# Learned estimates of DFT results for possibly hypothetical materials (not simulated directly)

We ran ML-r²SCAN on an amorphous SiO2–HfO2 dielectric stack incorporating a layer of Sc–Yb–O with cation fractions of 50% Sc and 50% Yb (remark: a learned potential made the glass; this method failed a lab check; the HfO2 is largely crystalline) and found that its threshold shift is -0.179 V.
We ran ML-r²SCAN on an amorphous SiO2–HfO2 dielectric stack incorporating a layer of Sr–Sc–O with cation fractions of 75% Sr and 25% Sc (remark: a learned potential made the glass; this method failed a lab check; the HfO2 is largely crystalline) and found that its threshold shift is -0.958 V.
When an amorphous SiO2–HfO2 dielectric stack incorporating a layer of Sc–Pr–O with cation fractions of 50% Sc and 50% Pr is calculated with ML-r²SCAN (remark: a learned potential made the glass; this method failed a lab check; the HfO2 is largely crystalline), the threshold shift is -0.397 V.
We ran ML-r²SCAN on an amorphous SiO2–HfO2 dielectric stack incorporating a layer of Ta–Zr–O with cation fractions of 75% Ta and 25% Zr (remark: a learned potential made the glass; this method failed a lab check; the HfO2 is largely crystalline) and found that its threshold shift is -0.155 V.
We ran ML-r²SCAN on an amorphous SiO2–HfO2 dielectric stack incorporating a layer of Na–Pr–O with cation fractions of 75% Na and 25% Pr (remark: a learned potential made the glass; this method failed a lab check; the HfO2 is largely crystalline) and found that its threshold shift is -1.386 V.
We ran ML-r²SCAN on an amorphous SiO2–HfO2 dielectric stack incorporating a layer of Ba–Yb–O with cation fractions of 75% Ba and 25% Yb (remark: a learned potential made the glass; this method failed a lab check; the HfO2 is largely crystalline) and found that its threshold shift is -1.164 V.
When amorphous SiO2/HfO2 with an oxide layer of 75% Ta and 25% V is calculated with ML-r²SCAN (remark: a learned potential made the glass; this method failed a lab check; the HfO2 is largely crystalline), the threshold shift is -0.285 V.
When an amorphous SiO2–HfO2 dielectric stack incorporating a layer of Lu–Mg–O with cation fractions of 75% Lu and 25% Mg is calculated with ML-r²SCAN (remark: a learned potential made the glass; this method failed a lab check; the HfO2 is largely crystalline), the threshold shift is -0.264 V.
We ran ML-r²SCAN on an amorphous SiO2–HfO2 dielectric stack incorporating a layer of Mg–Pr–O with cation fractions of 75% Mg and 25% Pr (remark: a learned potential made the glass; this method failed a lab check; the HfO2 is largely crystalline) and found that its threshold shift is -0.435 V.
When amorphous SiO2/HfO2 with an oxide layer of 50% Sc and 50% Y is calculated with ML-r²SCAN (remark: a learned potential made the glass; this method failed a lab check; the HfO2 is largely crystalline), the threshold shift is -0.261 V.
We ran ML-r²SCAN on an amorphous SiO2–HfO2 dielectric stack incorporating a layer of In–Ga–O with cation fractions of 50% In and 50% Ga (remark: a learned potential made the glass; this method failed a lab check; the HfO2 is largely crystalline) and found that its threshold shift is -0.038 V.
When an amorphous SiO2–HfO2 dielectric stack incorporating a layer of Ge–Pa–O with cation fractions of 75% Ge and 25% Pa is calculated with ML-r²SCAN (remark: a learned potential made the glass; this method failed a lab check; the HfO2 is largely crystalline), the threshold shift is -0.129 V.
We ran ML-r²SCAN on an amorphous SiO2–HfO2 dielectric stack incorporating a layer of Ta–Sc–O with cation fractions of 75% Ta and 25% Sc (remark: a learned potential made the glass; this method failed a lab check; the HfO2 is largely crystalline) and found that its threshold shift is -0.119 V.
We ran ML-r²SCAN on amorphous SiO2/HfO2 with an oxide layer of 50% Lu and 50% Ra (remark: a learned potential made the glass; this method failed a lab check; the HfO2 is largely crystalline) and found that its threshold shift is -0.687 V.
We ran ML-r²SCAN on an amorphous SiO2–HfO2 dielectric stack incorporating a layer of In–Sc–O with cation fractions of 75% In and 25% Sc (remark: a learned potential made the glass; this method failed a lab check; the HfO2 is largely crystalline) and found that its threshold shift is -0.135 V.
We ran ML-r²SCAN on an amorphous SiO2–HfO2 dielectric stack incorporating a layer of Ta–Al–O with cation fractions of 75% Ta and 25% Al (remark: a learned potential made the glass; this method failed a lab check; the HfO2 is largely crystalline) and found that its threshold shift is -0.032 V.
When an amorphous SiO2–HfO2 dielectric stack incorporating a layer of La–Sm–O with cation fractions of 75% La and 25% Sm is calculated with ML-r²SCAN (remark: a learned potential made the glass; this method failed a lab check; the HfO2 is largely crystalline), the threshold shift is -0.613 V.
We ran ML-r²SCAN on an amorphous SiO2–HfO2 dielectric stack incorporating a layer of Ce–Ta–O with cation fractions of 50% Ce and 50% Ta (remark: a learned potential made the glass; this method failed a lab check; the HfO2 is largely crystalline) and found that its threshold shift is -0.438 V.
When an amorphous SiO2–HfO2 dielectric stack incorporating a layer of Ho–Al–O with cation fractions of 75% Ho and 25% Al is calculated with ML-r²SCAN (remark: a learned potential made the glass; this method failed a lab check; the HfO2 is largely crystalline), the threshold shift is -0.263 V.
We ran ML-r²SCAN on an amorphous SiO2–HfO2 dielectric stack incorporating a layer of Gd–Zr–O with cation fractions of 50% Gd and 50% Zr (remark: a learned potential made the glass; this method failed a lab check; the HfO2 is largely crystalline) and found that its threshold shift is -0.257 V.
When amorphous SiO2/HfO2 with an oxide layer of 50% La and 50% Tc is calculated with ML-r²SCAN (remark: a learned potential made the glass; this method failed a lab check; the HfO2 is largely crystalline), the threshold shift is -0.470 V.
When the a-SiO2/vanadium oxide/a-HfO2 heterostructure with an interlayer cation sheet density of 3.6×10¹⁴ cm⁻² is calculated with ML-r²SCAN (remark: a learned potential made the glass; this method failed a lab check; the HfO2 is largely crystalline), the threshold shift is -0.233 V.
We ran ML-r²SCAN on the amorphous SiO2/HfO2 interface with 3.6×10¹⁴ cations per cm² (50% Ba, 50% In) added as an oxide layer (remark: a learned potential made the glass; this method failed a lab check; the HfO2 is largely crystalline) and found that its threshold shift is -0.909 V.
We ran ML-r²SCAN on an amorphous SiO2–HfO2 dielectric stack incorporating a layer of Eu–Ga–O with cation fractions of 75% Eu and 25% Ga (remark: a learned potential made the glass; this method failed a lab check; the HfO2 is largely crystalline) and found that its threshold shift is -0.326 V.
When amorphous SiO2/HfO2 with an oxide layer of 50% Rb and 50% Zr is calculated with ML-r²SCAN (remark: a learned potential made the glass; this method failed a lab check; the HfO2 is largely crystalline), the threshold shift is -1.154 V.
We ran ML-r²SCAN on amorphous SiO2/HfO2 with an oxide layer of 75% Ho and 25% Pa (remark: a learned potential made the glass; this method failed a lab check; the HfO2 is largely crystalline) and found that its threshold shift is -0.222 V.
When an amorphous SiO2–HfO2 dielectric stack incorporating a layer of Ta–Sm–O with cation fractions of 75% Ta and 25% Sm is calculated with ML-r²SCAN (remark: a learned potential made the glass; this method failed a lab check; the HfO2 is largely crystalline), the threshold shift is -0.194 V.
When an amorphous SiO2–HfO2 dielectric stack incorporating a layer of Sc–W–O with cation fractions of 50% Sc and 50% W is calculated with ML-r²SCAN (remark: a learned potential made the glass; this method failed a lab check; the HfO2 is largely crystalline), the threshold shift is -0.140 V.
We ran ML-r²SCAN on an amorphous SiO2–HfO2 dielectric stack incorporating a layer of Gd–Zr–O with cation fractions of 75% Gd and 25% Zr (remark: a learned potential made the glass; this method failed a lab check; the HfO2 is largely crystalline) and found that its threshold shift is -0.352 V.
We ran ML-r²SCAN on amorphous SiO2/HfO2 with an oxide layer of 75% Pm and 25% Rb (remark: a learned potential made the glass; this method failed a lab check; the HfO2 is largely crystalline) and found that its threshold shift is -0.931 V.
When an amorphous SiO2–HfO2 dielectric stack incorporating a layer of B–Ti–O with cation fractions of 50% B and 50% Ti is calculated with ML-r²SCAN (remark: a learned potential made the glass; this method failed a lab check; the HfO2 is largely crystalline), the threshold shift is -0.112 V.
We ran ML-r²SCAN on an amorphous SiO2–HfO2 dielectric stack incorporating a layer of Ag–Sc–O with cation fractions of 50% Ag and 50% Sc (remark: a learned potential made the glass; this method failed a lab check; the HfO2 is largely crystalline) and found that its threshold shift is -0.736 V.